* AgBa₅Se₂H₁₂OF in P4/m, no. 83: ML-r2SCAN shear modulus 20.4 GPa
* Ti₅Co₆Rh in Immm, no. 71: ML-r2SCAN bulk modulus 178 GPa